At the ML-r²SCAN+U level, CoSnTa2O8 (C2/c) shows a heat of formation of -2.6 eV per atom. According to ML-r2SCAN meta-GGA, Ag2Sn2Ge3P6 (P-1) has a static dielectric constant κ of 21. At the ML model of a dielectric-dependent hybrid+SOC level, the junction between K0.5Ag0.5Ta0.5Nb0.5O3 and KNb0.75Ta0.25O3, strained to LaInO3 (001) (remark: this method failed a lab check) shows a band offset CBM(KTa0.25Nb0.75O3) − CBM(K0.5Ag0.5Ta0.5Nb0.5O3) of -0.3 eV. At the ML model of a learned potential level, amorphous Si52Ta48 oxynitride with 33% N shows a mass density of 5.1 g/cm^3. According to ML-r²SCAN+rVV10, Mg14Si7Sn7Te5As29 (I-42m) (remark: without LO-TO splitting) has a highest Γ-point phonon frequency of 416 cm^-1. According to ML-r2SCAN meta-GGA, the (2 2 1) surface plane of SrPtAl4Sn2 (P4/mmm) has a surface energy of 0.8 J/m². According to ML-r²SCAN with HSE06 band edges, the InAlAs2(001)/IrGa interface (remark: this method failed a lab check) has an electron injection barrier of 0.6 eV. According to ML-r²SCAN+rVV10, amorphous Sb17Mg13Se70 (remark: a learned potential made the glass) has a modulus of elasticity of 22 GPa. At the ML-r²SCAN with HSE06 band edges level, an yttrium vacancy defect (v_Y) in Y3GaO6 (Cmc2_1) (under the most favorable growth conditions for the defect) (remark: further charges may be stable) shows a midgap formation energy of 2.3 eV. According to ML-r2SCAN meta-GGA, amorphous Ge20As7Sb51Te22 (remark: a learned potential made the glass) has a dielectric constant κ (static) of 38. According to ML-r²SCAN+rVV10 with HSE06 band edges, Fm-3m LaS(100) on Fm-3m SrSe(100) (remark: this method failed a lab check) has an electron injection barrier of 0.2 eV. According to ML-r2SCAN meta-GGA, Li2Al2W3TeO16 (P2) has a bulk modulus of 140 GPa.